Task: estimate the ML-r2SCAN with HSE06 band edges result for the OsO2–O-terminated diamond(111) interface (remark: this method failed a lab check).
Answer: electron injection barrier 3.65 eV

Task: estimate the ML-r2SCAN with HSE06 band edges result for TaB2 on Si(001), with segregated P (remark: this method failed a lab check).
Answer: electron injection barrier 0.33 eV

Task: estimate the ML-r2SCAN with HSE06 band edges result for LaZn4 on Si(111) (remark: this method failed a lab check).
Answer: electron injection barrier 0.41 eV

Task: estimate the ML-r2SCAN with HSE06 band edges result for the Y5Si3–SiGe(001) interface (remark: this method failed a lab check).
Answer: electron injection barrier 0.33 eV

Q: What does ML-r2SCAN with HSE06 band edges give for the CoSn2–H-terminated diamond(001) interface (remark: this method failed a lab check)?
A: The electron injection barrier is 4.91 eV.

Task: estimate the ML-r2SCAN with HSE06 band edges result for the VH2–c-BN(110) interface (remark: this method failed a lab check).
Answer: electron injection barrier 3.04 eV

Task: estimate the ML-r2SCAN with HSE06 band edges result for Ca5Ag3 on GaN(000-1) (remark: this method failed a lab check).
Answer: electron injection barrier 0.92 eV

Q: What does ML-r2SCAN with HSE06 band edges give for V2H on Ga2AsSb(110) (remark: this method failed a lab check)?
A: The electron injection barrier is 0.03 eV.

Task: estimate the ML-r2SCAN with HSE06 band edges result for the ReO3–ZnTe(110) interface (remark: this method failed a lab check).
Answer: electron injection barrier 1.77 eV

Task: estimate the ML-r2SCAN with HSE06 band edges result for ScGa on AlP(001) (remark: this method failed a lab check).
Answer: electron injection barrier 0.31 eV

Q: What does ML-r2SCAN with HSE06 band edges give for the BePd–H-terminated diamond(111) interface (remark: this method failed a lab check)?
A: The electron injection barrier is 4.76 eV.

Q: What does ML-r2SCAN with HSE06 band edges give for the Pd3B–F-terminated diamond(110) interface (remark: this method failed a lab check)?
A: The electron injection barrier is 0.85 eV.

Q: What does ML-r2SCAN with HSE06 band edges give for YB2 on AlGaN2(0001) (remark: this method failed a lab check)?
A: The electron injection barrier is 1.10 eV.

Q: What does ML-r2SCAN with HSE06 band edges give for the Hf5Si3–Si(111) interface, with segregated Li (remark: this method failed a lab check)?
A: The electron injection barrier is 0.39 eV.

Q: What does ML-r2SCAN with HSE06 band edges give for the PdAs2–AlGaN2(000-1) interface (remark: this method failed a lab check)?
A: The electron injection barrier is 2.85 eV.

Q: What does ML-r2SCAN with HSE06 band edges give for NbPtSi on 3C-SiC(001) (remark: this method failed a lab check)?
A: The electron injection barrier is 0.56 eV.

Task: estimate the ML-r2SCAN with HSE06 band edges result for the ZrPt3–c-BN(110) interface (remark: this method failed a lab check).
Answer: electron injection barrier 2.96 eV

Task: estimate the ML-r2SCAN with HSE06 band edges result for the ZrOs2–AlGaN2(000-1) interface (remark: this method failed a lab check).
Answer: electron injection barrier 1.43 eV

Task: estimate the ML-r2SCAN with HSE06 band edges result for ScCu on InAlAs2(001) (remark: this method failed a lab check).
Answer: electron injection barrier 0.26 eV

Task: estimate the ML-r2SCAN with HSE06 band edges result for NiSi2 on F-terminated diamond(111) (remark: this method failed a lab check).
Answer: electron injection barrier 1.08 eV

Q: What does ML-r2SCAN with HSE06 band edges give for the Co2Si–Ge(111) interface (remark: this method failed a lab check)?
A: The electron injection barrier is 0.59 eV.

Q: What does ML-r2SCAN with HSE06 band edges give for Ta5Si3 on c-BN(001) (remark: this method failed a lab check)?
A: The electron injection barrier is 3.10 eV.

Q: What does ML-r2SCAN with HSE06 band edges give for the NbCrN–diamond(001) interface (remark: this method failed a lab check)?
A: The electron injection barrier is 4.21 eV.

Q: What does ML-r2SCAN with HSE06 band edges give for the ErAs–diamond(001) interface (remark: this method failed a lab check; 4f levels left out)?
A: The electron injection barrier is 4.33 eV.

Task: estimate the ML-r2SCAN with HSE06 band edges result for the V2AlC–H-terminated diamond(111) interface (remark: this method failed a lab check).
Answer: electron injection barrier 4.86 eV

Task: estimate the ML-r2SCAN with HSE06 band edges result for the RhSi–β-Ga2O3(-201) interface (remark: this method failed a lab check).
Answer: electron injection barrier 0.10 eV

Task: estimate the ML-r2SCAN with HSE06 band edges result for the Fe2P–AlN(0001) interface (remark: this method failed a lab check).
Answer: electron injection barrier 2.11 eV

Task: estimate the ML-r2SCAN with HSE06 band edges result for the NbRh3–GaAs(110) interface (remark: this method failed a lab check).
Answer: electron injection barrier 0.58 eV

Task: estimate the ML-r2SCAN with HSE06 band edges result for Ir2P on AlGaN2(0001) (remark: this method failed a lab check).
Answer: electron injection barrier 1.76 eV

Task: estimate the ML-r2SCAN with HSE06 band edges result for the RhSn–3C-SiC(110) interface (remark: this method failed a lab check).
Answer: electron injection barrier 0.74 eV

Task: estimate the ML-r2SCAN with HSE06 band edges result for the CuAl–Ga2AsP(001) interface (remark: this method failed a lab check).
Answer: electron injection barrier 1.04 eV

Q: What does ML-r2SCAN with HSE06 band edges give for the NbPd3–β-Ga2O3(001) interface (remark: this method failed a lab check)?
A: The electron injection barrier is 0.38 eV.